Estimated by a model fitted to DFT

surrogate DFT-HSE06 predicts that the Ni(i)–Ba(Al) pair in alpha-aluminium oxide has a pair binding energy ((Ba(Al)-Ni(i))⁺⁴ from Ba(Al)⁺¹ + Ni(i)⁺³, positive if bound) of -0.03 eV. surrogate DFT-HSE06 predicts that O-vacancy-assisted migration of O-site P in zircon-type hafnium orthosilicate (q=-1) has a migration barrier of 4.06 eV. ML-DFT-HSE06 predicts that Ga on Hf's site next to La on Zr's site in HfZrO4 (Pc) (an ordered alloy) has a pair binding energy ((Ga(Hf)-La(Zr))⁻² from Ga(Hf)⁻¹ + La(Zr)⁻¹, positive if bound) of 0.15 eV. estimated DFT-HSE06 predicts that N migration by the interstitial mechanism in HfO2 (Pca21) (polar orthorhombic, charge +1) has a migration barrier of 1.48 eV. estimated DFT-HSE06 predicts that O-vacancy-assisted migration of O-site Te in β-gallia (q=0) has a migration barrier of 3.73 eV. surrogate DFT-HSE06 gives the Be(Zr)–Al(Zr) pair in zircon (ZrSiO4) (remark: shallow levels aren't counted) a (-1/-2) CTL above the VBM of 1.83 eV. ML-predicted DFT-r2SCAN gives Ti-vacancy-assisted migration of Ti-site Zn in anatase titania (q=-6) a migration barrier of 2.08 eV. estimated DFT-HSE06 predicts that the Cr(i)–Mn(La) pair in rhombohedral perovskite lanthanum aluminum oxide has a pair binding energy (neutral pair from neutral constituents, positive if bound) of 3.65 eV. surrogate DFT-HSE06 predicts that K on Si's site next to interstitial Cu in diamond cubic Si (Fd-3m) has a pair binding energy (Fermi level at the valence band maximum, positive if bound) of 0.37 eV. ML-predicted DFT-HSE06 predicts that the C(i)–Be(Mg) pair in magnesia (MgO) (remark: shallow levels aren't counted) has a (-1/-2) CTL above the VBM of 5.27 eV. ML-DFT-HSE06 gives the Li(i)–Zn(C) pair in diamond (carbon) a pair binding energy ((Zn(C)-Li(i))⁺¹ from Zn(C)⁰ + Li(i)⁺¹, positive if bound) of 2.15 eV. estimated DFT-HSE06 predicts that the Y(Ga)–Cd(Ga) pair in gallium(III) nitride (GaN) has a pair binding energy (neutral pair from neutral constituents, positive if bound) of 0.04 eV. estimated DFT-HSE06 gives B on Si's site next to Cl on C's site in 3C-SiC (F-43m) a pair binding energy ((B(Si)-Cl(C))⁰ from B(Si)⁻¹ + Cl(C)⁺¹, positive if bound) of 2.2 eV. ML-DFT-r2SCAN gives K(i) migration in indium(III) phosphide (InP) (q=+1) a migration barrier of 1.18 eV. estimated DFT-HSE06 gives the N(i)–W(In) pair in bixbyite indium sesquioxide (Ia-3) a pair binding energy ((W(In)-N(i))⁺² from W(In)⁺³ + N(i)⁻¹, positive if bound) of 2.31 eV. ML-DFT-HSE06 gives the Si(Zr)–In(Zr) pair in baddeleyite (zirconium oxide) a pair binding energy ((In(Zr)-Si(Zr))⁺² from In(Zr)⁺¹ + Si(Zr)⁺¹, positive if bound) of 0.48 eV. ML-predicted DFT-HSE06 gives the P(Si)–Nb(Si) pair in quartz (silicon dioxide) (P3_221) a pair binding energy (Fermi level at the conduction band minimum, positive if bound) of 0.56 eV. ML-DFT-HSE06 predicts that the Sn(Ca)–Cl(F) pair in fluorite calcium difluoride has a pair binding energy (Fermi level in the middle of the gap, positive if bound) of 1.04 eV. surrogate DFT-HSE06 predicts that the Ni(i)–As(Si) pair in zinc blende Si0.5Ge0.5 (an ordered alloy) has a pair binding energy (neutral pair from neutral constituents, positive if bound) of 0.08 eV. ML-predicted DFT-HSE06 predicts that Al on Ga's site next to P on O's site in InGaZnO4 (P2/m) (an ordered alloy) has a pair binding energy ((Al(Ga)-P(O))⁺³ from Al(Ga)⁰ + P(O)⁺³, positive if bound) of 0.23 eV. ML-estimated DFT-HSE06 gives the Fe(B)–B(N) pair in h-boron nitride a pair binding energy ((B(N)-Fe(B))⁻¹ from B(N)⁰ + Fe(B)⁻¹, positive if bound) of 2.12 eV. estimated DFT-HSE06 gives F on As's site next to Te on As's site in cubic BAs (F-43m) (remark: shallow levels aren't counted) a (+1/0) CTL below the CBM of 0.81 eV. estimated DFT-HSE06 predicts that the Cu(i)–Hf(Ge) pair in argutite (germanium oxide) has a pair binding energy ((Hf(Ge)-Cu(i))⁺³ from Hf(Ge)⁰ + Cu(i)⁺³, positive if bound) of 0.15 eV. ML-DFT-HSE06 predicts that S(i) migration in gallium(III) phosphide (GaP) (q=0) has a migration barrier of 1.16 eV.